Estimates for ideal, clean interfaces

Compound & Functional & Remark & Work of separation [J/m²] \\
\hline
MoB(001)/W5Si3(100) interface & ML-r²SCAN+rVV10 & - & 3 \\
CuAl(001)/Ir2P(100) interface & ML-r²SCAN+rVV10 & - & 5.9 \\
LuPd(110)/Si(111) interface & ML-r²SCAN+rVV10 & this method failed a lab check: work of separation & 3.1 \\
Fm-3m HoS(100) on Im-3m Na(100) & ML-r²SCAN+rVV10 & - & 0.5 \\
Hf5Ge3(10-11)/Pd2B(110) interface & ML-r²SCAN+rVV10 & - & 3.7 \\
Pb(001)/Sr-terminated SrZrO3(101) (orthorhombic perovskite structure) & ML-r²SCAN+rVV10 & this method failed a lab check: a work of adhesion's change between two substrates & 0.6 \\
V2C(010)/TeO3(10-11) interface & ML-r²SCAN+rVV10 & this method failed a lab check: work of separation & 5.8 \\
tetragonal YSi2(001)/MgMoN2(10-12) interface & ML-r²SCAN+rVV10 & this method failed a lab check: work of separation & 2.8 \\
Cu2SiS3(010)/PtS(101) interface & ML-r²SCAN+rVV10 & - & 0.8 \\
Pm-3m NdZn(110) on Fm-3m TiN(100) & ML-r²SCAN+rVV10 & - & 1.7 \\
ZrSi(111)/Pd5B2(100) interface & ML-r²SCAN+rVV10 & - & 3.4 \\
Cmcm FeAl6(100) on Pm-3m RbCaF3(110) & ML-r²SCAN+rVV10 & this method failed a lab check: work of separation & 1 \\
P42/n Hf3Ge(110) on Cmcm HfSi2(010) & ML-r²SCAN+rVV10 & - & 4.9 \\
Fm-3m Ca(100) on Pnma PtGe(011) & ML-r²SCAN+rVV10 & - & 2.3 \\
Pd7Se4(110)/IrGe4(0001) interface & ML-r²SCAN+rVV10 & - & 2.4 \\
Cmcm TiSi2(010) on P21/c Ba3As14(010) & ML-r²SCAN+rVV10 & this method failed a lab check: work of separation & 1.5 \\